monoclinic SrCaCuF₆ (space group C2/c) by ML-r2SCAN+U and HSE06 => ε(0) 7.0
single-layer WS₂ on an Ag (110) electrode by ML-r2SCAN+rVV10 => unrelaxed work of separation W_sep 0.70 J/m²
rhombohedral Ca₃MgPtO₆ (space group R3̄c) by ML-r²SCAN (remark: without LO-TO splitting) => top zone-centre optical mode 667 1/cm
rock-salt LiF (100)/wurtzite-derived Zn₂PN₃ (100) heterostructure by ML-r2SCAN+rVV10 with HSE06 band edges => valence-band edge of LiF above that of Zn₂PN₃ -4.39 eV
AlN (101̄0) contacted by Au₂Ga by ML-r²SCAN => interface energy E_int 1.38 J/m²
AlN (0001) contacted by ZrAg by ML-r2SCAN with HSE06 band edges (remark: this method failed a lab check) => Schottky barrier to the conduction band 2.59 eV
trigonal Y₄AgZnAl₂ (space group P3̄) by ML-r²SCAN => elastic shear modulus 33.7 GPa
trigonal Sr₂Mg₂InBi₃O₁₀ (space group P321), 300 K by ML-r²SCAN => monoisotopic lattice thermal conductivity 1.87 W m-1 K-1
amorphous 39.1Ta₂O₅·42.1MgO·11.3Ga₂O₃·7.5TiO₂ by ML-r2SCAN with HSE06's shift (remark: a learned potential made the glass; this method failed a lab check) => predicted Tauc gap 4.69 eV
tetragonal FeNi₈ (space group I4/mmm), (301) surface by ML-r²SCAN => E_ad of H using r²SCAN -0.65 eV
amorphous 76.5TiO₂·23.5Nb₂O₅ by ML-r2SCAN+rVV10 (remark: a learned potential made the glass) => energy of formation ΔE_f -3.11 eV per atom
ZrGeO3 (space group R-3) by ML-r²SCAN => direction-averaged phonon thermal conductivity of the isotopically pure crystal at 300 K from the Boltzmann transport equation with r2SCAN 6.4 W m-1 K-1
6H-SiC (0001) contacted by GdSi₂ by ML-r2SCAN with HSE06 band edges (remark: this method failed a lab check; 4f levels left out) => Schottky barrier to the conduction band 0.81 eV
amorphous Si₇₃B₁₀H₁₇ (2.284 g/cc) by ML-r2SCAN+rVV10 (remark: a learned potential made the glass) => energy of formation ΔE_f 0.26 eV per atom
amorphous 76.2TiO₂·18WO₃·5.8La₂O₃ by ML-r2SCAN with HSE06's shift (remark: a learned potential made the glass; this method failed a lab check) => predicted Tauc gap 4.03 eV
cubic Li₂PtGa (space group F4̄3m), (210) surface by ML-r²SCAN => work function 3.46 eV